A fitted model's guesses for real and hypothetical materials (not first-principles results).

We ran ML-r²SCAN on monoclinic BaGaNbO5 (No. 15) and found that its energy separation to the next conduction band is 0.2 eV.
When triclinic C6H8O6U (No. 2) is calculated with ML-r²SCAN, the ionic permittivity is 1.7.
When cubic manganese (No. 223) is calculated with ML-r²SCAN, the solar absorptance of an opaque sample is 41 %.
We ran ML-HSE on monoclinic AlNaSeTe2Zn (No. 14) and found that its estimated direct band gap is 2.8 eV.
We ran ML-r²SCAN on tetragonal Pt4SiY5 (No. 123) and found that its width of the energy range where the principal components of Re ε differ in sign is 0.00 eV.
When tetragonal INdO (No. 129) is calculated with ML-r²SCAN, the electron-polaron mass m_pol is 2.7 m_e.
We ran ML-r2SCAN+rVV10 on the (111) surface of Cs2Th(SH)2S2 (P-1) (from the bulk band edges) and found that its EA is 1.5 eV.
We ran ML-r2SCAN+rVV10 with HSE06 band edges on the tetragonal ZnF2(100)/tetragonal Bi2O2Se(112) interface, fit 2 and found that its conduction band lineup (film measured from the substrate) is 1.4 eV.